A fitted model's guesses for possibly hypothetical materials (not first-principles results).

At the ML-r2SCAN+rVV10 level, Ba6 Br2 Ca3 Cl4 O6 (Pmn21) shows a magnetization M of 0.000 μB/atom.